Estimates, from a fitted model

# ML-estimated lattice constant c [ångströms]; ML-estimated Debye temperature Θ_D [kelvins]; ML-estimated volume per atom [Å³/atom]
GaH2C5 (I4/mcm, #140), 9.0, 264, 12.3
CaO6PtTe (P-31c, #163), 6.4, 382, 12.9
Gd2Al15Rh3 (P63/mcm, #193), 7.0, 419, 17.5
Ba3VS6 (P6322, #182), 10.6, 209, 27
Mn0.9Ni0.1CoGe (P63/mmc, #194), 6.1, 398, 12.7
Ba4VMn3O12 (R-3m, #166), 25.3, 397, 13.4
Na5Ga16Ag10 (P63/m, #176), 5.7, 251, 18.9
PrCo6Ge6 (P6/mmm), 7.1, 456, 14.0